To the reader: each result here is what a machine-learned model estimates the named functional would give, not a calculation or measurement. Some random noise has been added.

For the Pd_i defect placed at the Ca5Si3-on-Ge(111) interface (remark: an idealized interface), estimated r²SCAN gives the dopant segregation energy (best interface site relative to the semiconductor interior, negative if the interface is preferred) as about -1.7 eV.
The predicted best-site segregation energy for the Li_i defect at the interface between Mo8P5 (relaxed from COD 1527600) and Si(111) (remark: an idealized interface), using estimated r²SCAN, is -0.9 eV.
The value we adopt for the estimated r²SCAN segregation energy (final minus initial energy as the dopant leaves the semiconductor interior for the best interface site) of a single Bi atom replacing Si where Bi meets Si(111) (remark: an idealized interface) is -1.6 eV.
According to estimated r²SCAN, the bulk-to-interface transfer energy (dopant energy at the best interface site minus that in the semiconductor) for substitutional B in the interfacial region of Gd/SiGe(110) (remark: an idealized interface) equals -0.68 eV.
Q: What is the estimated r²SCAN segregation energy (minimum dopant energy over interface sites minus its energy within the semiconductor) for interstitial Pd at the boundary between Si(100) and a film of VGe2 (remark: an idealized interface)? A: -1.84 eV.
For the segregation energy (best interface site versus semiconductor bulk, negative values favour pile-up) for an extra Nb atom between lattice sites at an interface site in the Ba (bcc)/Si(100) stack (remark: an idealized interface), the estimated r²SCAN value is -0.87 eV.
In estimated r²SCAN, the segregation energy per dopant atom associated with an extra vanadium atom between lattice sites at an interface site in the ZrSi (FeB type)/Ge(100) stack (remark: an idealized interface) is -2.7 eV.
The estimated r²SCAN data give the segregation energy (minimum dopant energy over interface sites minus its energy within the semiconductor) for Cl at an interstitial site located at the Si(100)/Ni boundary (remark: an idealized interface) as -2.9 eV.
For reference, the estimated r²SCAN segregation energy (dopant energy at the best interface site minus that inside the semiconductor) for the Al_Ge substitutional defect at the boundary between Ge(111) and a film of Pt2Ge (remark: an idealized interface) is -0.88 eV.
As for one Na atom in an interstitial position at the Si(100) face beneath a layer of YGa6 (relaxed from COD 1523759) (remark: an idealized interface), the best-site segregation energy (interface minus semiconductor interior) with estimated r²SCAN comes out at -1.6 eV.
The interfacial segregation energy (energy at the preferred interface site, taking the semiconductor interior as zero) for Al at a site normally held by Si in the interfacial region of In/Si(110) (remark: an idealized interface), according to estimated r²SCAN, is about -0.8 eV.
With exchange and correlation described by estimated r²SCAN, the segregation energy (energy change on moving the dopant from inside the semiconductor to its most stable interface site) for an extra N atom between lattice sites at the Ge(110) face beneath a layer of FeGe (remark: an idealized interface) is -1.72 eV.
[estimated r²SCAN] The segregation energy (minimum dopant energy over interface sites minus its energy within the semiconductor) for Na at an interstitial site at the interface that SiGe(110) forms with NiSi2 (remark: an idealized interface) is -0.89 eV.
